Estimates, from a fitted model

# ML-estimated Debye temperature [K]; ML-estimated volume per atom [Å³/atom]; ML-estimated hardness [GPa]
Y2In3 216, 25.6, 2.2
Se$_2$Cl$_3$ 141, 28.9, 0.56
Sr2CuSO6 371, 12.89, 5.6
Ca$_{2.6}$La$_{1.4}$Bi$_3$ 192, 33.3, 1.9
KCaF$_3$ 419, 16.75, 0.9
Y$_{10}$TaInGa$_6$ 272, 25.0, 4.0
Eu6BH3Ru6O24 397, 11.39, 10
SnTl3 90.3, 28.1, 0.26
KNiH$_{12}$C$_{16}$S$_4$ 251, 12.33, 1.9
SrMgSb$_2$ 228, 30.3, 2.1
K$_2$Se$_{0.1}$S$_{0.9}$O$_4$ 317, 15.69, 1.2
LaFeAs0.97P0.03O0.85 311, 18.05, 4.5
Ti$_2$Zn$_2$O 440, 13.26, 5.8
Yb3Al5S12 324, 20.5, 3.9
Te$_4$NiCd 182, 26.3, 1.9
PPdSm 287, 19.11, 4.7